# Neural-network predictions for known or invented materials

Crystal & Space group & Method & Interband ε2 (0.75 eV) \\
\hline
tetragonal SrGeBiAs & I4/mmm & ML-r²SCAN+rVV10 & 17 \\
Ca5Zn4Ni3Sn2Ir4 & Immm & ML-r²SCAN & 44 \\